Surrogate-model predictions for materials that may not exist (not simulated directly).

[ML-r2SCAN+rVV10] bilayer TaS2I2 (remark: this method failed a lab check): work of separation = 0.227 J/m²
[ML-r2SCAN+U] tetragonal CrYBa2O5 (P4/nmm): predicted band gap = 1.83 eV
[ML-HSE06] orthorhombic Sc3Te4S3 (C2221): predicted band gap = 0.00 eV
[ML-r2SCAN+rVV10] PdF2Sb6 (P-31m): formation energy = -0.65 eV/atom
[ML-r2SCAN+rVV10] tetragonal PuSbTe (P4/nmm): formation energy = -1.15 eV/atom
[ML-r2SCAN+rVV10 with HSE06 band edges] P3121 BeF2(10-10) on R-3m BaTiF6(10-10): valence offset (film less substrate) = -0.66 eV
[ML-r2SCAN+rVV10] triclinic CdRb4CsPoBr8 (P-1): hole mass = 10.3 m_e
[ML-r2SCAN with HSE06 band edges] cubic Al5CuSe8 (F-43m), selenium-site vacancy, Δμ at the growth limit of lowest defect ΔHf (remark: further charges may be stable): formation energy with Fermi level in mid gap = 1.63 eV
[ML-r2SCAN] GaPd14Pt2Au15 (P-1): plasma frequency = 4.79 eV
[ML-HSE06 + spin-orbit coupling] Al0.625Ga0.375P0.375Sb0.625/GaAs0.25Sb0.75 heterojunction, strained to InP (110) (remark: this method failed a lab check): hole barrier from the first layer into the second = -0.54 eV
[ML-r2SCAN] monoclinic Al3MgGeN5 (P21) (remark: without LO-TO splitting): highest zone-center phonon = 802 cm-1
[ML-r2SCAN] orthorhombic BiNiTe (Pmn21): predicted band gap = 0.00 eV
[ML-r2SCAN] rhombohedral Ba6HgZrB6O18 (R-3): electronic permittivity = 3.39
[ML-r2SCAN+rVV10] trigonal Os2CaBa3O9 (P-3m1): hole mass = 2.40 m_e
[ML-r2SCAN+rVV10] a-Al26.4Si6.8Zn6.8O60 (remark: a learned potential made the glass): density = 3.32 g/cm³
[ML-r2SCAN] tetragonal BeCdMg2S4 (I-42m): mean lattice thermal conductivity with one isotope of each element at 300 K by the Boltzmann equation in r2SCAN = 11.3 W/(m K)
[ML-r2SCAN] trigonal PdBaSO6 (P312): hole mass = 4.7 m_e
[ML-r2SCAN] orthorhombic AlLuMnS4 (Pnma): shear modulus = 32.6 GPa
[ML-r2SCAN] Ge4Si4B9As8P9 (P3m1): predicted band gap = 0.72 eV
[ML-r2SCAN] LaY2Fe12Au4 (P2/m): plasma frequency = 3.26 eV
[ML-r2SCAN] trigonal Zn3Hg2Ti4 (P-3m1): bulk modulus = 106 GPa
[ML-HSE06 + spin-orbit coupling] Si0.21875Ge0.75Sn0.03125/GaAs heterojunction, strained to GaAs (110) (remark: this method failed a lab check): hole barrier from the first layer into the second = 0.47 eV
[ML-r2SCAN] hexagonal YOF (yttrium oxyfluoride) (P63/mmc): hole mass = 1.89 m_e
[ML-r2SCAN+rVV10] amorphous arsenic-tellurium-sulfur (5 at.% As, 15 at.% Te and 80 at.% S) (remark: a learned potential made the glass): density = 2.86 g/cm³